Estimates, from a fitted model

For each compound: ML-estimated v_L [m/s]; ML-estimated thermal conductivity λ [W/(m K)]; ML-estimated highest optical phonon frequency [cm^-1]; ML-estimated shear modulus [GPa]; ML-estimated formation enthalpy [eV/atom]
Sr(HO)2, 4341, 8.1, 3900, 19.6, -2.01
MgK₂Si (#33), 4172, 1.67, 320, 9.4, -0.17
Sr2CdSb2, 3521, 0.97, 170, 21.4, -0.90